Machine-learning estimates for possibly hypothetical materials (not calculations):

ML-r2SCAN with HSE06 band edges run on BiBaTaO5 (P21/c, monoclinic), Mo_Ta defect (remark: further charges may be stable) finished: (+/0) donor level above the valence band = 2.90 eV